Rough figures, taken from calculations and perturbed at random.

According to approximate r2SCAN, the trap level E$_t$ − E$_v$ (+1/+3) for Ge on Si's site next to S on O's site in alpha-quartz SiO2 (P3221) (remark: Ge_Si–S_O(+3) may not be converged; the host may rearrange around Ge_Si–S_O(+3)) equals about -0.3 eV.
Next is F on O's site next to Ge on Al's site in α-Al2O3 (R-3c), where approximate PBE0 puts the trap level E$_t$ − E$_v$ (0/+2) at 5.45 eV.
The metastable trap depth E$_c$ − E$_t$ (−1/0) obtained with approximate HSE06 for Al on Ge's site next to a vacancy of O in rutile GeO2 (P42/mnm) is about 1.40 eV.
Estimated valence-band edge of the bottom layer above that of the top layer for a BiOCl/MoSe$_2$ van der Waals heterostructure (remark: this method failed a lab check: barrier for holes) (approximate r2SCAN+rVV10 with HSE06 band edges): 2.7 eV.
Here the metastable trap level E$_t$ − E$_v$ (−4/−3) for the vacancy–tantalum complex (VO–TaHf) in monoclinic ordered Hf$_{0.5}$Zr$_{0.5}$O$_2$ (No. 7, an ordered alloy) is given by approximate r2SCAN as 4.67 eV.
When the LaScO$_3$(001)/Cu(001) interface is treated with approximate r2SCAN+rVV10 with HSE06 band edges, the Schottky barrier height for electrons is about 2.4 eV.
In the approximate r2SCAN+rVV10 with HSE06 band edges description of the LiGa(110) (Fd$\bar{3}$m)/Mg$_3$P$_2$(110) (Ia$\bar{3}$) interface (remark: this method failed a lab check: a barrier's change between two metals on one substrate), the Schottky barrier height for holes is about 2.0 eV.
For a CH/GaGeTe van der Waals heterostructure, the conduction-band edge of the top layer above that of the bottom layer at the approximate r2SCAN+rVV10 with HSE06 band edges level of theory is about 2.67 eV.
